Machine-learning estimates, not calculations

formula  method  work of separation per unit area [J/m^2]
hexagonal TaB2 (10-11)/tetragonal YSi2 (001) interface  estimated r²SCAN+rVV10  2.47
cubic V3Si (100)/cubic LuPd (110) interface  estimated r²SCAN+rVV10  3.14
cubic Mo3Ga (110)/face-centered cubic Al (111) interface  estimated r²SCAN+rVV10  4.53
Pnma PdGe(111) on Fm-3m Cu(110)  estimated r²SCAN+rVV10  2.6
orthorhombic ScGe (010)/body-centered cubic Li (110) interface  estimated r²SCAN+rVV10  1.21
orthorhombic LaInO3 (001)/tetragonal NiSi3P4 (102) interface  estimated r²SCAN+rVV10  1.48
P21/m TaSe3(10-1) on P63/mmc Cd(0001)  estimated r²SCAN+rVV10  0.4
hexagonal AuSn (10-11)/β-DyH2 (111) interface  estimated r²SCAN+rVV10  1.73